Estimates for ideal, clean interfaces

{"compound": "aluminum (110)/calcium oxide (100)", "method": "ML-r2SCAN+rVV10", "remark": "this method failed a lab check: work of separation", "work of separation W_sep [J/m^2]": 0.86}
{"compound": "I4/mcm TiSb2(112) on P63mc InN(11-20)", "method": "ML-r2SCAN+rVV10", "remark": "this method failed a lab check: work of separation", "work of separation W_sep [J/m^2]": 1.85}
{"compound": "titanium aluminide (001)/aluminum phosphide (111)B", "method": "ML-r2SCAN+rVV10", "remark": "this method failed a lab check: work of separation", "work of separation W_sep [J/m^2]": 3.74}
{"compound": "niobium diboride (10-11)/sodium telluride (111)", "method": "ML-r2SCAN+rVV10", "remark": "this method failed a lab check: work of separation", "work of separation W_sep [J/m^2]": 0.69}